Estimates for ideal, clean interfaces

orthorhombic NbB(010) on CrB-type TaB(111); ML-predicted r2SCAN+rVV10; work of separation: 5.5 J/m²
defect chalcopyrite ZnAl2Te4(100) on cubic CrN(100); ML-predicted r2SCAN+rVV10; work of separation: 0.6 J/m²
P-3m1 Ag2F(10-10) on F-43m AlSb(110); ML-predicted r2SCAN+rVV10 (remark: this method failed a lab check: work of separation); work of separation: 1.3 J/m²
Cu(001) deposited on InTaO4(010); ML-predicted r2SCAN+rVV10 (remark: this method failed a lab check: a work of adhesion's change between two substrates); work of separation: 1.5 J/m²